None of the values below was calculated or measured; each is a machine-learned estimate of what the named method would yield. Some random noise has been added.

The E<sub>bind</sub> for neutral defects (isolated defects minus complex) that ML-estimated DFT-HSE06 assigns to lithium on the silicon site complexed with vanadium in an interstitial position in zinc-blende Si<sub>0.5</sub>Ge<sub>0.5</sub> (ordered alloy) is 2.5 eV.
ML-estimated DFT-r2SCAN interfacial segregation energy (energy at the preferred interface site, taking the semiconductor interior as zero) for the La/Si(100) heterointerface hosting substitutional Ga on the Si site (remark: an idealized interface): -0.98 eV.
In the case of an interface between a-AlLaO3 and Ge(100) containing a single Mg atom replacing Ge (remark: an idealized interface; a learned potential made the glass), the bulk-to-interface segregation energy from ML-estimated DFT-r2SCAN is about -1.89 eV.
The ML-estimated DFT-HSE06 result for the complex binding energy (neutral pair from neutral constituents, isolated defects minus complex) of the (Mo$_{Al}$ + Na$_{i}$) complex in alpha-aluminum(III) oxide is about 1.1 eV.
The ML-estimated DFT-HSE06 prediction for the binding energy E_b (neutral defects, positive = bound) of Cr_W–Cu_i in 2H-tungsten(IV) selenide (No. 194) is 1.20 eV.
